Predictions of a model fitted to DFT (not first-principles results):

formula & space group & method & compression modulus [GPa] \\
\hline
Ti2GaV3 & P-4m2 & ML-r2SCAN & 119 \\